At the ML-r2SCAN meta-GGA level, CaNiZn11 in C2/m shows a formation energy of -0.17 eV atom⁻¹.

At the ML-r2SCAN meta-GGA level, Sb₂B₃ in C2/m, #12 shows a formation energy of 0.15 eV atom⁻¹.

According to ML-r2SCAN meta-GGA, Y₂Mo₂Ge₂C in I4/mmm, #139 has a formation energy of -0.60 eV atom⁻¹.

At the ML-r²SCANh level, CuCa in C2/m shows a formation energy of -0.12 eV atom⁻¹.